# ML estimates for real and hypothetical materials (not simulated directly)

Within ML-r2SCAN+rVV10, a monoclinic AgBaAsS3(010) slab (Cc) is found to have a surface energy of 0.5 J/m2.
triclinic In20Ge2S3O43 (P1) was studied in ML-r2SCAN, where its mean linear thermal expansion at 300 K equals 7 ppm/K.
Within ML-r2SCAN+rVV10, trigonal magnesium fluoride (P-3m1) (at a temperature of 300 K) is found to have an isotopically pure lattice thermal conductivity of 18 W/(m K).
Tc3Ta on amorphous HfO2 was studied in ML-r2SCAN (remark: a learned potential made the glass), where its unrelaxed work of separation equals 2.8 J/m².
Within ML-r2SCAN, a monoclinic PuGeO4(011) slab (P2_1/c) is found to have an ionization energy of 6.5 eV.
Within an ML model of a dielectric-dependent hybrid + SOC, BaZr0.25Ge0.75O3/AgTaO3 on SrTiO3(001) (remark: this method failed a lab check) is found to have an electron barrier from the first layer into the second of -0.2 eV.
Within ML-HSE06 + SOC, the Al0.0625Ga0.9375As0.5Sb0.5/GaAs1−xPx (x = 0.1875) heterojunction, strained to AlAs0.875Sb0.125 (001) (remark: this method failed a lab check) is found to have an electron barrier from the first layer into the second of -0.2 eV.
Within ML-r2SCAN+rVV10, triclinic BaRb2ZrTe3S (P1) is found to have a predicted band gap of 2.0 eV.
Within ML-r2SCAN, cubic magnesium metaborate (Fd-3m) is found to have a static permittivity of 8.
an orthorhombic Gd2CoSn4(100) slab (Pnma) was studied in ML-r2SCAN, where its work function equals 3.7 eV.
ScW2 (Fd-3m) was studied in ML-r2SCAN, where its phonon-limited resistivity at 300 K equals 23 μΩ cm.
Interstitial Al diffusion in tetragonal CsAlS2 (I4/mcm) (ion charge: 1, path: the easiest) was studied in ML-r2SCAN+rVV10 on a learned potential's paths, where its migration barrier equals 0.6 eV.
Within ML-r2SCAN, Ru3Pt on amorphous Al2O3 with 7 O/nm² between them (remark: a learned potential made the glass) is found to have a unrelaxed work of separation of 1.5 J/m².
crystalline Zr3WC4/a-Al2O3 was studied in ML-r2SCAN (remark: a learned potential made the glass; this method failed a lab check), where its effective work function equals 3.8 eV.
Within an ML model of a dielectric-dependent hybrid + SOC, LaSc0.75Y0.25O3/LaAl0.5Lu0.5O3 on AgTa0.25Nb0.75O3(001) (remark: this method failed a lab check) is found to have a hole barrier from the first layer into the second of -0.1 eV.
Within ML-r2SCAN+rVV10, orthorhombic MgTcN4H4 (Pbcm) is found to have a shear modulus of 29 GPa.
an Ag(110) contact to monolayer PdSe2 was studied in ML-r2SCAN+rVV10, where its unrelaxed work of separation equals 1.0 J/m².
monoclinic SrSiS3 (P2_1/c) was studied in ML-HSE06, where its electronic permittivity equals 4.4.
tetragonal YScTi2Si5Rh3 (I4/mmm) was studied in ML-r2SCAN, where its phonon-limited resistivity at 300 K equals 70 μΩ cm.
a film of ZrSe3(101) (P2_1/m) on SiC2N4(100) (Pn-3m) was studied in ML-r2SCAN+rVV10 with HSE06 band edges, where its valence offset (film less substrate) equals 1.8 eV.
Within ML-r2SCAN, the (321) surface of Cd3As (Pm-3n) is found to have a surface energy of 0.4 J/m2.
Within ML-r2SCAN with HSE06 band edges, Mo2S3 on CdZnTe2(001) (remark: this method failed a lab check) is found to have an electron barrier of 0.9 eV.
glassy Si22.2La17.4O40.5N19.9 was studied in an ML model of a learned potential, where its density equals 4.6 g/cm³.
Within ML-r2SCAN, Li3LaCrN3 (Cc) is found to have a hole mass of 6 m_e.
A neutral Se vacancy defect in monoclinic TlLaSiSe4 (P2_1) (Se-rich regime) was studied in ML-HSE06, where its defect formation energy equals 2.4 eV.
Ac2CoVO6 (R-3) was studied in ML-r2SCAN+U, where its hole mass equals 5 m_e.
Within ML-r2SCAN, glassy Ge-Zn-Ta-O (cation ratio Ge:Zn:Ta = 70:27:3) (remark: a learned potential made the glass) is found to have a static dielectric constant of 9.
orthorhombic AlZn7Bi6Sb42Ru8 (Pnnm) was studied in ML-HSE06, where its predicted band gap equals 0.0 eV.
crystalline W3Ta/a-Al2O3, with 2 interfacial O atoms per nm² was studied in ML-r2SCAN (remark: a learned potential made the glass; this method failed a lab check), where its effective work function equals 4.3 eV.
rhombohedral MnPtO3 (R-3) was studied in ML-r2SCAN, where its shear modulus equals 54 GPa.
Within ML-r2SCAN+rVV10, a rhombohedral NiCdCl4(0001) slab (R-3m) is found to have a surface energy of 0.1 J/m2.
a film of RbF(100) (Fm-3m) on NiF2(100) (P4_2/mnm) was studied in ML-r2SCAN+rVV10 with HSE06 band edges, where its valence offset (film less substrate) equals 1.0 eV.